Rough figures, taken from calculations and perturbed at random

approximate r2SCAN predicts that H atom at an interstitial site [-1] in Al2O3 (θ-phase) has a migration barrier (along [0 1 0]) of 1.74 eV. approximate HSE06 gives the Si-on-B substitution as a nearest neighbour of Si substituting for B in BN [F-43m] a ε(+1/0) above the valence band maximum of 3.74 eV. approximate r2SCAN gives B interstitial [+3] in LiTaO3 [R3c] (rhombohedral) a long-range migration barrier (along [1 2 -1]) of 1.72 eV. approximate HSE06 gives the As_N-Li_Ga complex in wurtzite GaN (remark: As_N–Li_Ga(+4) can rearrange into a lower defect; As_N–Li_Ga(+4) may not be converged; As_N–Li_Ga(+2) can rearrange into a lower defect; As_N–Li_Ga(+2) has rearranged away from the named sites; As_N–Li_Ga can rearrange into a lower defect; a lower state of As_N–Li_Ga(+4) may be missing) a +4/+2 ionization level above the VBM of -0.13 eV. approximate HSE06 predicts that a Nb_Mo substitution next to a Mo vacancy in bulk 2H-MoS2 has an energy released by the reaction Nb_Mo(-1) + v_Mo(0) → Nb_Mo–v_Mo(-1) of 0.33 eV. approximate r2SCAN predicts that interstitial Sn atoms in the 0 charge state in Si (diamond-cubic) (remark: In r2SCAN a form with the displaced host atom further from the guest, or the host further rearranged, lies up to 0.1 eV below the lowest compact form) has a long-range migration barrier (in all three dimensions) of 0.59 eV. approximate HSE06 gives Hf_Ge bound to a nearest-neighbour Ge vacancy carrying total charge -4 in rutile GeO2 a rate-limiting migration barrier (along [1 1 0]) of 3.21 eV. approximate r2SCAN predicts that Zr on the Rh site paired with a Rh vacancy in Rh [Fm-3m] (fcc) has a kinetic barrier to long-range diffusion (in all three dimensions) of 1.58 eV. approximate HSE06 predicts that Ca migration by the vacancy mechanism in Y2O3 [Ia-3] (bixbyite, on Y's site, paired with a vacancy of Y, charge -4) (remark: The guest and the vacancy have formal charges of one sign, so they may repel, and be kept together only by the definition) has a kinetic barrier to long-range diffusion (in all three dimensions) of 2.63 eV. approximate HSE06 gives the 1NN complex of one F atom in an interstitial position with a single Li atom replacing Zn in InGaZnO4 [P2/m] (an ordered alloy) (remark: Li_Zn–F_i can rearrange into a lower defect; F_i can rearrange into a lower defect) an energy lowering upon pairing, Li_Zn(-1) + F_i(0) → Li_Zn–F_i(-1) of -0.17 eV. approximate HSE06 predicts that the first-neighbour pair formed by the N-on-O substitution and F on the O sublattice in HfSiO4 [I41/amd] (remark: F_O–N_O(+5) may not be converged; the host may rearrange around F_O–N_O(+5)) has a location of ε(+5/+3) above the valence band edge of 0.77 eV. approximate HSE06 predicts that F on O's site next to interstitial H in wurtzite ZnO [P63mc] (remark: F_O–H_i(+2) is lower with its parts further apart) has a pair binding energy at total charge +2 of -0.11 eV. approximate HSE06 gives Si occupying one La site next to a single N atom replacing O in hexagonal La2O3 a 0/-2 charge-state transition energy above the VBM of 4.6 eV. approximate HSE06 gives F on O's site next to F on O's site in cubic Sc2O3 [Ia-3] a thermodynamic 0/-1 level above the valence band of 5.22 eV. approximate HSE06 predicts that a vacant O site adjacent to the Sc-on-Mg substitution in rock-salt MgO has a binding energy with the Fermi level at the conduction band's bottom of 0.58 eV. approximate HSE06 predicts that a complex of substitutional As on the B sublattice and Si in place of one B atom in zinc-blende BAs has a binding energy of the complex formed via As_B(+1) + Si_B(+1) → As_B–Si_B(+2) of -0.58 eV.